Surrogate-model predictions

| crystal | space group | case | functional | remark | result |
|---|---|---|---|---|---|
| 4H-SiC | P63mc | Fe_i defect as a nearest neighbour of an extra F atom between lattice sites | surrogate HSE06 | - | defect-pair binding energy for F_i(+1) + Fe_i(+2) → F_i–Fe_i(+3) -0.05 eV |
| monoclinic ZrO2 | P21/c | W substituting for Zr beside F substituting for O | estimated HSE06 | - | association energy for F_O(+1) + W_Zr(+1) → F_O–W_Zr(+2) -0.2 eV |
| cubic diamond (C) | - | Ge on C's site next to interstitial Cl | ML-predicted HSE06 | - | binding energy, neutral complex from neutral partners 0.13 eV |
| orthorhombic Si2N2O | - | vacant Si site paired with one Cl atom in an interstitial position at nearest-neighbour distance | ML-predicted HSE06 | shallow levels aren't counted | CBM-referenced depth of ε(-3/-5) 0.94 eV |
| β-Ga2O3 | - | complex of C at a Ga site and an extra, interstitial Ga atom | estimated HSE06 | - | binding energy with pair and constituents neutral 3.3 eV |
| 2H-WSe2 | P63/mmc | complex of molybdenum replacing a tungsten atom and tantalum replacing a tungsten atom | ML-estimated HSE06 | - | binding energy (positive if they attract) (between neutral defects) -0.16 eV |
| silicon | - | complex of Ga in place of one Si atom and Mo replacing a Si atom | ML-HSE06 | shallow levels aren't counted | ε(+1/0) above the valence band maximum 0.96 eV |
| rutile SnO2 | P42/mnm | Ga_Sn-Si_Sn pair | estimated HSE06 | shallow levels aren't counted | position of the 0/-1 level above the VBM 1.15 eV |
| HfO2 | - | Ru_int(+1), polar orthorhombic | ML-estimated r2SCAN | - | activation energy for migration 2.46 eV |
| wurtzite BeO | - | extra Cr atom between lattice sites paired with P at a site normally held by O at nearest-neighbour distance | ML-predicted HSE06 | - | neutral complex dissociation energy 4.48 eV |
| beta-Si3N4 | P63/m | Si on the N site paired with interstitial Li | estimated HSE06 | - | binding energy (attraction positive) for Si_N(+1) + Li_i(+1) → Si_N–Li_i(+2) -0.54 eV |
| ZnTe | F-43m | Si occupying one Zn site adjacent to a single Te interstitial | ML-HSE06 | - | binding energy for all-neutral constituents 0.9 eV |
| bulk hexagonal BN | - | complex of Cu on the B site and substitutional F on the N sublattice | ML-estimated HSE06 | shallow levels aren't counted | energy of the -1/-2 transition above the valence band top 5 eV |
| α-Ge | - | In_Ge-N_i pair | surrogate HSE06 | - | energy lowering upon pairing, In_Ge(-1) + N_i(0) → In_Ge–N_i(-1) 0.36 eV |
| ZnO | - | Mo interstitial in charge state +1, wurtzite | ML-estimated r2SCAN | - | migration energy 1.07 eV |
| cubic Sc2O3 | - | Be_Sc-Fe_i pair | ML-HSE06 | shallow levels aren't counted | transition level below conduction band (0/-1) 1.24 eV |
| In0.5Ga0.5As, with In and Ga in alternate (001) planes (the real alloy is mostly random) | - | substitutional Ba on the Ga site paired with Ga occupying one In site at nearest-neighbour distance | estimated HSE06 | shallow levels aren't counted | thermodynamic charge transition level (+1/0) from the valence band 0.23 eV |
| hafnon, HfSiO4 | - | vacancy on the Hf site beside substitutional In on the Hf sublattice | ML-HSE06 | - | binding energy associated with In_Hf(-1) + v_Hf(+2) → In_Hf–v_Hf(+1) 0.41 eV |
| AlAs | - | La on the Al site paired with a Al vacancy carrying total charge -3, zinc-blende | ML-r2SCAN | - | long-range migration barrier 2.32 eV |
| bulk 2H-MoS2 | - | interstitial O atom [-2] | ML-r2SCAN | - | migration barrier 1.55 eV |
| 2H-AlN | - | Y substituting for Al in the first coordination shell of Sc on the Al sublattice | estimated HSE06 | - | binding energy (positive if they attract) (Sc_Al(0) + Y_Al(+1) → Sc_Al–Y_Al(+1)) 0 eV |
| hexagonal GaN | - | extra, interstitial Ga atom next to a N interstitial | ML-HSE06 | - | binding energy (Fermi level at mid-gap) 1.92 eV |
| c-In2O3 | - | extra, interstitial oxygen atom beside an extra, interstitial carbon atom | surrogate HSE06 | - | binding energy (positive if they attract) (C_i(0) + O_i(0) → C_i–O_i(0)) 2.47 eV |
| GaP | F-43m | interstitially diffusing Br [-1], zinc-blende | ML-HSE06 | - | migration barrier 0.94 eV |